Estimated by a model fitted to DFT

* Cmcm Pd3Te2(110) on P63/mmc TlInS2(0001): ML-estimated r2SCAN+rVV10 (remark: this method failed a lab check: work of separation) work of separation 0.83 J/m²
* Pm-3m YB6(111) on Pnnm OsP2(001): ML-estimated r2SCAN+rVV10 (remark: this method failed a lab check: work of separation) work of separation 2.53 J/m²
* Gd₃NbO₇(100) (Cmcm) deposited on Cs₂PtCl₆(100) (Fm-3m): ML-estimated r2SCAN+rVV10 work of separation 1.06 J/m²
* Pb(100) (Fm-3m) deposited on YPt₃(111) (Pm-3m): ML-estimated r2SCAN+rVV10 work of separation 2.16 J/m²
* Pt(100) (Fm-3m) deposited on HfIr₃(111) (Pm-3m): ML-estimated r2SCAN+rVV10 work of separation 4.97 J/m²
* LaTe(100) (Fm-3m) deposited on Bi₂OS₂(001) (P4/nmm): ML-estimated r2SCAN+rVV10 (remark: this method failed a lab check: work of separation) work of separation 1.31 J/m²
* Mo(110) (Im-3m) deposited on YB₂(11-20) (P6/mmm): ML-estimated r2SCAN+rVV10 work of separation 3.72 J/m²
* Cs(110) (Im-3m) deposited on Ca₂PI(0001) (R-3m): ML-estimated r2SCAN+rVV10 (remark: this method failed a lab check: work of separation) work of separation 0.29 J/m²